formula; symmetry; theory; result
Sr3Ir2Sn4; C2/m; ML-r²SCAN; real part of the dielectric function at 633 nm 2
Li9Fe4Mo5O24(PO4); R3m, no. 160; ML-r2SCAN+U; maximum local magnetic moment 4 Bohr magnetons